## Hf$_3$Os$_3$Si$_2$B (10$\bar{1}$2) surface (P$\bar{6}$2m)
ML-r²SCAN results
electron work function: 4.1 eV

## InMoPt$_2$ (0 1 0) surface (Pnma)
ML-r²SCAN+rVV10 results
electron work function: 4.6 eV

## PaPt2Al (P63/mmc), (10-13) surface
ML-r²SCAN results
electron work function: 3.8 eV

## Li$_3$Al$_9$AgPd$_3$ (0 1 1) surface (P$\bar{1}$)
ML-r²SCAN results
electron work function: 3.8 eV

## BaTcSn$_2$Ir$_2$W (1 0 2) surface (P4/mmm)
ML-r²SCAN results
electron work function: 3.8 eV

## ZrBi6Se6 (C2/m), (110) surface
ML-r²SCAN results
electron work function: 4.1 eV

## Co$_2$FeO$_4$ (2 1 0) surface (P4$_1$22)
ML-r²SCAN results
electron work function: 5.1 eV

## Ti2Fe2NiSi (Cmcm), (010) surface
ML-r²SCAN results
electron work function: 4.0 eV